Estimates, from a fitted model

ML-estimated coefficient of thermal conductivity [W/(m K)]:
BeAl1.98Cr0.02O4 = 28.6
Ca0.91Sr0.09F2 = 5.4
Al0.996C0.057Mn2.944Si0.003 = 8.0
Mn0.25Zn0.75O (space group Fm-3m) = 6.4
Sm2Ti2S7 = 0.84
AgGa5S8 = 1.92
Eu4Mg2C2Br6O7 = 1.79
CaW0.25Mo0.75O4 = 3.08